Surrogate-model predictions

According to ML-HSE06, K on Si's site next to a vacancy of Si in alpha-quartz SiO2 [P3221] (remark: shallow levels aren't counted) has a 0/-1 ionization level above the VBM of 2.3 eV.

At the surrogate HSE06 level, the O_Te-Si_Zn complex in zinc-blende ZnTe (remark: shallow levels aren't counted) shows a location of ε(0/-2) above the valence band edge of 2.2 eV.

According to estimated HSE06, the O_Zr substitutional defect in the first coordination shell of La at a site normally held by Zr in monoclinic ZrO2 [P21/c] has a binding energy of the pair in charge state -2 of 0.74 eV.

At the surrogate HSE06 level, substitutional Se on the P sublattice next to a H atom at an interstitial site in cubic GaP shows an association energy for Se_P(+1) + H_i(-1) → Se_P–H_i(0) of 0.8 eV.

At the surrogate HSE06 level, a complex of substitutional cadmium on the zirconium sublattice and gallium substituting for zirconium in ZrSiO4 [I41/amd] shows a binding energy (positive if they attract) (between neutral defects) of 0.62 eV.

According to ML-predicted HSE06, a S_Ge substitution next to a missing germanium atom in zinc-blende SiGe [F-43m] (an ordered alloy) has a pair binding energy for a Fermi level at the valence band's top of 0.74 eV.

At the ML-HSE06 level, the complex formed by vanadium at an interstitial site and a substitutional Y impurity at the La site in A-type lanthana (remark: shallow levels aren't counted) shows a trap level E<sub>t</sub> − E<sub>v</sub> (+/2+) of 3.32 eV.

According to surrogate HSE06, the La_Ga substitutional defect in the first coordination shell of the O interstitial in zinc-blende GaAs has a Fermi-level-dependent binding energy at mid-gap of 0.29 eV.

According to ML-estimated HSE06, Ag on Si's site next to As on Si's site in 4H-SiC has an energy released by the reaction Ag_Si(-1) + As_Si(+1) → Ag_Si–As_Si(0) of 0.57 eV.

At the ML-estimated HSE06 level, Re at an In site next to Ta substituting for Zn in crystalline InGaZnO4, with Ga and Zn ordered in rows shows a fixed-charge binding energy (q = +5) of -1.48 eV.

At the ML-HSE06 level, the Na_Ge substitutional defect adjacent to Al on the Ge sublattice in rutile GeO2 shows a binding energy of the pair in charge state -2 of 0.02 eV.

At the ML-HSE06 level, an empty Si lattice site and substitutional Br on the N site side by side in β-Si3N4 (remark: shallow levels aren't counted) shows a CBM-referenced depth of ε(+1/0) of 4.63 eV.

At the ML-HSE06 level, substitutional Cl on the Ge site and F at a site normally held by Ge on neighbouring sites in diamond-cubic Ge [Fd-3m] shows a binding energy of the complex formed via Cl_Ge(+1) + F_Ge(+1) → Cl_Ge–F_Ge(+2) of 2.63 eV.

According to ML-HSE06, the -1 state of Ag_Si–V_Si pair in silicon has an energy barrier for diffusion (excluding formation) of 1.76 eV.

According to ML-estimated HSE06, a nearest-neighbor pair of an extra, interstitial iron atom and a fluorine atom at an interstitial site in bixbyite In2O3 has a E_B (neutral) of 2.22 eV.

According to estimated r2SCAN, P interstitial in the +3 charge state in bixbyite Y2O3 has a long-range migration barrier of 1.91 eV.

At the ML-HSE06 level, As on N's site next to Mg on Al's site in wurtzite AlN [P63mc] shows a binding energy (positive if they attract) (between neutral defects) of 1.48 eV.

According to surrogate HSE06, Te on the O sublattice next to F substituting for O in theta-Al2O3 [C2/m] (remark: shallow levels aren't counted) has a charge transition level (+1/-1) below the conduction band minimum of 0.91 eV.

According to surrogate HSE06, a nearest-neighbor pair of interstitial Li and interstitial F in romarchite (SnO) has a binding energy of the neutral pair of 1.11 eV.

According to ML-estimated HSE06, La on Sn's site next to Na on Sn's site in rutile SnO2 [P42/mnm] has a defect-pair binding energy for La_Sn(-1) + Na_Sn(-3) → La_Sn–Na_Sn(-4) of -0.99 eV.

According to estimated r2SCAN, Sc on the Ta site paired with a Ta vacancy in TaC [Fm-3m] (rock-salt) has a diffusion barrier of 4.69 eV.

At the ML-estimated HSE06 level, the Lu_Hf-C_i complex in polar orthorhombic HfO2 (remark: shallow levels aren't counted) shows an energy of the -1/-3 transition above the valence band top of 3.94 eV.

According to ML-r2SCAN, interstitial Pt diffusion in LiTaO3 [R3c] (rhombohedral, charge +4) has a kinetic barrier to long-range diffusion of 3.25 eV.

According to ML-predicted HSE06, an interstitial C atom adjacent to the F_O substitutional defect in alpha-BeO has a binding energy for all-neutral constituents of 4.28 eV.